Surrogate-model predictions

compound & symmetry & system & theory & remark & result \\
\hline
hexagonal GaN & - & Br substituting for N paired with interstitial Li & estimated HSE06 & - & equilibrium binding energy at the valence band's top -0.78 eV \\
tetragonal SrTiO3 & I4/mcm & single I atom replacing O paired with a vacancy on the Sr sublattice at nearest-neighbour distance & ML-predicted HSE06 & - & equilibrium binding energy at the conduction band's bottom 0.86 eV \\
sapphire (Al2O3) & - & 1NN complex of C occupying one Al site with Se occupying one O site & estimated HSE06 & shallow levels aren't counted & position of the 0/-1 level above the VBM 5.07 eV \\
silicon & - & Ni_i interstitial beside an iodine atom occupying a silicon site & estimated HSE06 & - & binding energy of the neutral pair 0.23 eV \\
A-type La2O3 & - & C at an O site next to interstitial O & ML-predicted HSE06 & - & binding energy for C_O(0) + O_i(-2) → C_O–O_i(-2) 1.12 eV \\
4H-SiC & - & Sb_C substitutional defect and Si substituting for C on neighbouring sites & ML-HSE06 & - & binding energy when E_F lies at the valence band's top 0.09 eV \\
BN & - & interstitial Ba atoms with charge +2, zinc-blende & surrogate r2SCAN & - & energy barrier for diffusion (excluding formation) 2.45 eV \\
monoclinic HfO2 & - & Li on Hf's site next to S on O's site & ML-estimated HSE06 & shallow levels aren't counted & ε(+5/+3) measured down from the conduction band edge 4.46 eV \\